These calculated values have been blurred a little, so none is exact.

When the orthorhombic Ta₃N₅(001)/orthorhombic Si₂N₂O(110) heterojunction is treated with approximate r²SCAN+rVV10 with HSE06 band edges, the ΔE_v (film relative to the substrate) is 1.21 eV.
Note that the approximate HSE06 binding energy of the complex (C(O)[+3] + Lu(Hf)[-1] -> (C(O)-Lu(Hf))[+2], energy cost of separating the pair) for C on O's site next to Lu on Hf's site in monoclinic HfO2 (P21/c) is about 1.34 eV.
What does approximate r²SCAN+rVV10 with HSE06 band edges give for the ΔE_v (bottom layer relative to the top layer) of the 2D heterostructure BiOI/WSi₂N₄ (remark: this method failed a lab check: barrier for holes)? about 1.42 eV.
For the n-type SBH of P-62m TaN(10-10) on P-3m1 SnSe2(0001) (remark: this method failed a lab check: a barrier's change between two metals on one substrate), approximate r²SCAN+rVV10 with HSE06 band edges yields about -0.1 eV.
According to approximate r²SCAN+rVV10 with HSE06 band edges, the ΔE_v (film relative to the substrate) for the monoclinic InNbO₄(110)/cubic Gd₂O₃(110) heterojunction (remark: 4f levels left out) equals about -0.5 eV.
